# Values estimated by a neural network for real and hypothetical materials (not first-principles results)

## crystalline Pt$_{3}$Mo gate electrode on amorphous SiO$_{2}$
ML-r2SCAN results
remark: a learned potential made the glass; this method failed a lab check
effective work function: 4.99 eV

## Lu$_{3}$Pt gate electrode on amorphous SiO$_{2}$
ML-r2SCAN results
remark: a learned potential made the glass; this method failed a lab check
effective work function: 3.28 eV